Machine-learning estimates, not calculations

{"compound": "Hf0.5Zr0.5O2 in hafnia's polar orthorhombic form, with Hf and Zr in alternate (001) planes", "system": "As replacing an O atom paired with a Ti atom occupying a Zr site", "method": "ML-predicted HSE06", "neutral binding energy [eV]": 0.74}